In5Ga2Ge4 in P2/m | ML-DFT (r2SCAN) | rms Fermi velocity 8.5 ×10⁵ m/s
SrBa2HgF8 in Pmmm | ML-hybrid DFT (HSE06) | estimated least direct gap with spin-orbit coupling 5.21 eV
BeHf2O5 (beryllium hafnium oxide) in Cc, #9 | ML-hybrid DFT (HSE06) | estimated band gap with spin-orbit coupling 6.17 eV
Cd3Ag8CaGe4S8Se8 in C2, #5 | ML-r2SCAN+rVV10 | net moment 0.000 μB per atom